Estimated by a model fitted to DFT

Calculations on substitutional N on the O site next to substitutional Fe on the Si site (N_O–Fe_Si) in quartz (SiO2) (space group P3_221) with surrogate hybrid DFT (HSE06) yield an association energy for (Fe_Si–N_O)^• from Fe_Si^× + N_O^• (positive = bound) of 1.53 eV. With ML-estimated hybrid DFT (HSE06), we obtain for substitutional Ta on the Al site next to substitutional Lu on the Al site (Ta_Al–Lu_Al) in θ-Al2O3 (space group C2/m) an association energy for n-type limit, EF = Ec (positive = bound) of 0.68 eV. With estimated hybrid DFT (HSE06), we obtain for Sb on Sn's site next to interstitial Co in rutile SnO2 (space group P42/mnm) an association energy for (Sb_Sn–Co_i)^••• from Sb_Sn^• + Co_i^•• (positive = bound) of -0.88 eV. Calculations on substitutional C on the O site next to substitutional Ba on the Hf site (C_O–Ba_Hf) in ferroelectric orthorhombic HfO2 with ML-hybrid DFT (HSE06) (remark: shallow levels aren't counted) yield an Ec − ε(2-/1-) of 2.52 eV.